Please note that all values here are machine-learned estimates of the indicated method's results, not actual calculations or measurements. Some random noise has been added.

For amorphous Al0.7Ca0.3O1.35 on SiGe3(001) with a single Cl interstitial at the interface (remark: an idealized interface; a learned potential made the glass), the best-site segregation energy at the estimated r2SCAN level of theory is about -3.2 eV.
For the interfacial dopant segregation energy of one S atom in an interstitial position at the junction of RhIn and Si(001) (remark: an idealized interface), estimated r2SCAN yields -2.6 eV.
With exchange and correlation described by estimated r2SCAN, the segregation energy for a single H interstitial at the plane of contact between ZrSi2 and Ge(110) (remark: an idealized interface) is -1.25 eV.
For the AuCu/Si(001) interface with substitutional As (remark: an idealized interface), the interface segregation energy (referenced to the dopant inside the semiconductor, negative if the best interface site attracts it) at the estimated r2SCAN level of theory is -0.9 eV.
Estimated bulk-to-interface transfer energy (dopant energy at the best interface site minus that in the semiconductor) for the Au_i defect at the interface of YGe on Si(110) (remark: an idealized interface) (estimated r2SCAN): -2.70 eV.
In the case of the N interstitial at the interface that Si(001) forms with YIr (remark: an idealized interface), the bulk-to-interface transfer energy (dopant energy at the best interface site minus that in the semiconductor) from estimated r2SCAN is about -2.6 eV.
Using estimated r2SCAN, we find that the segregation energy (dopant energy at the best interface site minus that inside the semiconductor) for Au2Ga (relaxed from COD 1510410) on Ge(001) with an extra W atom between lattice sites at the interface (remark: an idealized interface) is -2.6 eV.
With the estimated r2SCAN functional, the bulk-to-interface transfer energy (dopant energy at the best interface site minus that in the semiconductor) for substitutional P on the Si site at the buried interface of amorphous In0.8Nb0.2O1.7-covered Si(001) (remark: an idealized interface; a learned potential made the glass) works out to -0.9 eV.
For the Ge-on-Si substitution located at the Si(001)/CuAl2 boundary (remark: an idealized interface), estimated r2SCAN gives the interfacial dopant segregation energy as 0.26 eV.
Within the estimated r2SCAN approximation, the best-site segregation energy for an interface between Ir2Si and Si(111) containing one C atom in place of a host Si atom (remark: an idealized interface) takes the value -0.3 eV.
Estimated r2SCAN | interstitial Na at the plane of contact between ZrGe and SiGe(001) (remark: an idealized interface) | segregation energy (best interface site versus semiconductor bulk, negative values favour pile-up) | -2.3 eV
Estimated segregation energy (final minus initial energy as the dopant leaves the semiconductor interior for the best interface site) for the Be-on-Si substitution where HfRh meets Si(111) (remark: an idealized interface) (estimated r2SCAN): about -1.9 eV.
Based on estimated r2SCAN, the segregation energy per atom (most stable interface position minus a position inside the semiconductor) for Be occupying one Ge site at the interface between Lu3Si5 (AlB2 type with ordered vacancies) and Ge(110) (remark: an idealized interface) is estimated at -0.7 eV.
Within estimated r2SCAN, the interfacial dopant segregation energy for an interstitial Cl atom at an interface site in the VN (rock salt)/Si(110) stack (remark: an idealized interface) comes to -4.4 eV.
Here the segregation energy (final minus initial energy as the dopant leaves the semiconductor interior for the best interface site) for As occupying one Si site sitting between the Ta2Si film and the Si(001) surface (remark: an idealized interface) is given by estimated r2SCAN as about -0.9 eV.
With the estimated r2SCAN functional, the segregation energy for substitutional N on the Ge site at the Ge(110) face beneath a layer of Ru2Si (remark: an idealized interface) works out to about -1.9 eV.
The estimated r2SCAN result for the segregation energy (final minus initial energy as the dopant leaves the semiconductor interior for the best interface site) of the Ru_i defect where Bi meets Ge(111) (remark: an idealized interface) is -1.49 eV.
The short answer is that the estimated r2SCAN segregation energy for Al on a host lattice site at the boundary between Si(001) and a film of AuSn (relaxed from COD 1510301) (remark: an idealized interface) is about -1.3 eV.
